Surrogate-model predictions

Crystal, Symmetry, Case, Method, Result
α-Al2O3, R-3c, one P atom in place of a host O atom adjacent to the Y-on-Al substitution, ML-estimated HSE06, binding energy (positive if they attract) (P_O(-1) + Y_Al(0) → P_O–Y_Al(-1)) 0.09 eV
2H-AlN, -, nearest-neighbour configuration of an extra N atom between lattice sites and one C atom in place of a host N atom, surrogate HSE06, energy released by the reaction C_N(+1) + N_i(+1) → C_N–N_i(+2) 3.13 eV
silicon, -, In on Si's site next to Y on Si's site, surrogate HSE06, binding energy for E_F pinned at mid-gap 0.88 eV
zinc-blende CdTe, F-43m, complex of chlorine substituting for tellurium and substitutional nitrogen on the tellurium sublattice, ML-HSE06, binding energy of the neutral pair 1.85 eV
zinc-blende GaAs, F-43m, Se on As's site next to Sr on Ga's site, ML-predicted HSE06, equilibrium binding energy at the valence band's top 0.56 eV
fluorite CeO2, -, F-on-O substitution with substitutional Al on the Ce site as its nearest neighbour, ML-predicted HSE06, binding energy (positive if they attract) (Al_Ce(-1) + F_O(+1) → Al_Ce–F_O(0)) 0.5 eV
hexagonal La2O3, -, C on O's site next to Ta on La's site, surrogate HSE06, binding energy with the Fermi level at the conduction band's bottom 0.51 eV
4H-SiC, -, V_C-K_i complex, ML-predicted HSE06, reaction energy gain for v_C(+2) + K_i(+1) → v_C–K_i(+3) -0.19 eV
bulk 2H-WS2, -, substitutional Nb on the W sublattice paired with a Mn atom at an interstitial site, ML-predicted HSE06, binding energy for Nb_W(-1) + Mn_i(+1) → Nb_W–Mn_i(0) 0.69 eV
alpha-quartz SiO2, P3221, B-on-Si substitution directly beside Li substituting for Si, estimated HSE06, pair binding energy at total charge -1 1.86 eV
2H-MoS2, -, Se at a S site next to a Sn atom occupying a Mo site, ML-HSE06, energy gain upon Se_S(0) + Sn_Mo(-2) → Se_S–Sn_Mo(-2) -0.05 eV
HfZrO4, Pc, "N on the O sublattice in the first coordination shell of the Te_O substitutional defect, an ordered alloy", surrogate HSE06, fixed-charge binding energy for N_O(-1) + Te_O(-2) → N_O–Te_O(-3) 0.06 eV
hafnon (HfSiO4), -, 1NN complex of a single As atom replacing Hf with Zr substituting for Hf, surrogate HSE06, "complex binding energy, As_Hf(-3) + Zr_Hf(-1) → As_Hf–Zr_Hf(-4) -0.51 eV"
diamond, -, extra Cu atom between lattice sites next to an empty C lattice site, ML-HSE06, fixed-charge binding energy (q = -1) 6.83 eV
beta-Ga2O3, -, Ge_Ga substitutional defect in the first coordination shell of the Mn interstitial, estimated HSE06, pair binding energy for a Fermi level at the host's own trapped hole's level -1.12 eV
monoclinic ZrO2, -, nearest-neighbour configuration of the Al-on-Zr substitution and an interstitial O atom, surrogate HSE06, pair binding energy for a Fermi level at the conduction band's bottom 0.05 eV
polar orthorhombic HfO2, -, substitutional F on the O site as a nearest neighbour of P at a site normally held by Hf, surrogate HSE06, binding energy (positive if they attract) (F_O(+1) + P_Hf(-1) → F_O–P_Hf(0)) 0.62 eV
rhombohedral perovskite LaAlO3, -, substitutional tantalum on the lanthanum sublattice next to interstitial beryllium, estimated HSE06, association energy for Ta_La(+1) + Be_i(+2) → Ta_La–Be_i(+3) 0.28 eV
bulk 2H-WSe2, -, Sn_W-Ta_W complex, ML-HSE06, binding energy (positive if they attract) (between neutral defects) 0.05 eV
wurtzite GaN, P63mc, Ge_Ga-Li_i complex, ML-estimated HSE06, fixed-charge binding energy (q = +2) -0.48 eV
alpha-quartz GeO2, -, C_Ge substitution next to Ta on the Ge site, ML-HSE06, binding energy of the pair in charge state +1 0.43 eV
germanium, -, nearest-neighbour pair of the O interstitial and Te occupying one Ge site, ML-HSE06, "binding energy, neutral complex from neutral partners 0.11 eV"
c-BAs, -, substitutional Ta on the B sublattice next to Zr in place of one B atom, ML-estimated HSE06, fixed-charge binding energy (q = +3) -0.55 eV
bixbyite Sc2O3, -, O at a site normally held by Sc with the Ca-on-Sc substitution as its nearest neighbour, ML-predicted HSE06, stabilization energy of the pair in Ca_Sc(0) + O_Sc(+2) → Ca_Sc–O_Sc(+2) 1.02 eV
bulk hexagonal BN, -, K on B's site next to Ni on B's site, surrogate HSE06, pair binding energy at total charge -1 1.91 eV
CuAu-type InGaAs2, -, "N atom occupying an As site next to Sn at an In site, an ordered alloy", ML-HSE06, neutral binding energy -0.1 eV
MgO, Fm-3m, complex of aluminum in place of one magnesium atom and interstitial carbon, estimated HSE06, defect-pair binding energy for Al_Mg(+1) + C_i(-1) → Al_Mg–C_i(0) 1 eV
"crystalline InGaZnO4, with Ga and Zn ordered in rows", -, F substituting for O next to substitutional Te on the O site, ML-estimated HSE06, neutral binding energy 0.3 eV
"SiGe, ordered as zinc blende (the real alloy is random)", -, In atom occupying a Si site beside Ga replacing a Si atom, ML-estimated HSE06, charge-neutral pair binding energy -0.08 eV
ZB InP, -, interstitial cobalt beside a tantalum atom occupying an indium site, ML-predicted HSE06, "binding energy, neutral complex from neutral partners 0.35 eV"
B4 ZnO, -, Al on Zn's site next to Ca on Zn's site, ML-predicted HSE06, binding energy with pair and constituents neutral 0.07 eV
bixbyite Y2O3, -, Hf substituting for Y paired with Mg replacing an Y atom, ML-estimated HSE06, neutral complex dissociation energy 4.64 eV